Values estimated by a neural network.

According to ML-DFT (r2SCAN), a neutral vacant beryllium site in Be₈Mo₇O₃₂Te (R3̄c, No. 167) (beryllium-rich environment) has a formation energy of 8.97 eV.

According to ML-DFT (r2SCAN), the (105) surface of SrAu2Al2 (I4/mmm) has a surface energy of 0.98 J/m².

According to ML-r2SCAN, quasi-harmonic to first order, RaTb₂MgO₅ (radium terbium magnesium oxide) (Pnma, No. 62) has a mean linear thermal expansion at 300 K by r2SCAN of 10.4 10⁻⁶/K.

According to ML-r2SCAN+rVV10, non-crystalline Al₂₇Zr₈.₂Nb₂.₂O₆₂.₅ (remark: a learned potential made the glass) has a formation energy of -3.30 eV/atom.